Surrogate-model predictions

P6/mmm MgB2(10-11) on Cmcm SnSe(010) by surrogate r²SCAN+rVV10 (remark: this method failed a lab check: work of separation) => W_sep 0.95 J m-2
Fm-3m Co2MnGa(100) on P42/nmc HfO2(001) by surrogate r²SCAN+rVV10 (remark: this method failed a lab check: work of separation) => W_sep 1.72 J m-2
P63/mmc PtSn(10-11) on Fm-3m Ca(110) by surrogate r²SCAN+rVV10 => W_sep 2.98 J m-2
Ni(111) on Nb2C(0001) (anti-CdI2 structure) by surrogate r²SCAN+rVV10 (remark: this method has passed no lab check, and failed one on pairs that react) => W_sep 5.29 J m-2
cubic Ir(110)/orthorhombic LaRh(001) by surrogate r²SCAN+rVV10 => W_sep 3.96 J m-2
hexagonal C(0001)/hexagonal WSe₂(0001) by surrogate r²SCAN+rVV10 (remark: this method failed a lab check: work of separation) => W_sep 0.34 J m-2
Fm-3m Ir(111) on C2/m CuNbO3(021) by surrogate r²SCAN+rVV10 (remark: this method failed a lab check: work of separation) => W_sep 1.51 J m-2
P63/mmc AuSn(10-11) on Fm-3m NdTe(100) by surrogate r²SCAN+rVV10 => W_sep 1.43 J m-2
P4/nmm SnO(001) on C2/m Sc2Si2O7(110) by surrogate r²SCAN+rVV10 => W_sep 0.37 J m-2
Cu₃Au(111) on CrB-type YSi(111) by surrogate r²SCAN+rVV10 (remark: this method has passed no lab check, and failed one on pairs that react) => W_sep 2.34 J m-2
hexagonal AlN(0001)A/rhombohedral CrCl₃(0001) by surrogate r²SCAN+rVV10 => W_sep 0.35 J m-2
CsCl-type ThTe(110)/scheelite-type CaZnF₄(101) by surrogate r²SCAN+rVV10 (remark: this method failed a lab check: work of separation) => W_sep 1.66 J m-2
cubic Ge(100)/monoclinic As₂S₃(010) by surrogate r²SCAN+rVV10 => W_sep 0.56 J m-2
Fm-3m HoTe(100) on P4/mmm CoPt(001) by surrogate r²SCAN+rVV10 => W_sep 2.81 J m-2
cubic Rb₂PtCl₆(111)/orthorhombic SrZnO₂(001) by surrogate r²SCAN+rVV10 => W_sep 0.7 J m-2
hexagonal NdGa₂(101̄2)/tetragonal Cu₂HgSiTe₄(110) by surrogate r²SCAN+rVV10 (remark: this method failed a lab check: work of separation) => W_sep 1.79 J m-2